Properties predicted by machine learning (not calculations).

According to ML-HSE06+SOC, the In0.0625Al0.9375As0.5625P0.4375/Ge0.25Si0.75 heterojunction (substrate: AlAs0.375P0.625(001)) (remark: this method failed a lab check) has a valence band offset (In0.0625Al0.9375As0.5625P0.4375 relative to Si0.75Ge0.25) of -0.63 eV.
According to ML-HSE06+SOC, CdS0.875Se0.125/In0.125Ga0.875P on InP(001) (remark: this method failed a lab check) has a valence band offset (CdS0.875Se0.125 relative to In0.125Ga0.875P) of -1.09 eV.
According to ML-HSE06+SOC, the Mg0.9375Cd0.0625Se/InP0.5As0.5 heterojunction (substrate: Al0.125Ga0.875Sb(001)) (remark: this method failed a lab check) has a valence band offset (Cd0.0625Mg0.9375Se relative to InAs0.5P0.5) of -1.43 eV.
At the ML-HSE06+SOC level, the GaSb0.25As0.75/GaAs heterojunction (substrate: GaAs(001)) (remark: this method failed a lab check) shows a valence band offset (GaAs0.75Sb0.25 relative to GaAs) of 0.39 eV.
At the ML-HSE06+SOC level, AlAs0.75Sb0.25/In0.6875Al0.3125As on GaSb(110) (remark: this method failed a lab check) shows a valence band offset (AlAs0.75Sb0.25 relative to In0.6875Al0.3125As) of 0.05 eV.
At the ML-HSE06+SOC level, the AlSb/MgS0.8125Se0.125Te0.0625 heterojunction (substrate: AlP0.3125Sb0.6875(001)) (remark: this method failed a lab check) shows a valence band offset (AlSb relative to MgS0.8125Se0.125Te0.0625) of 2.14 eV.
According to ML-HSE06+SOC, the Mg0.75Hg0.25S/Hg0.0625Mg0.9375S0.8125Se0.1875 heterojunction (substrate: In0.1875Ga0.8125As(110)) (remark: this method failed a lab check) has a valence band offset (Hg0.25Mg0.75S relative to Hg0.0625Mg0.9375S0.8125Se0.1875) of 0.15 eV.
At the ML-HSE06+SOC level, the Al0.1875Ga0.8125As0.625P0.375/Ga0.25In0.75P heterojunction (substrate: GaAs(110)) (remark: this method failed a lab check) shows a valence band offset (Al0.1875Ga0.8125As0.625P0.375 relative to In0.75Ga0.25P) of 0.10 eV.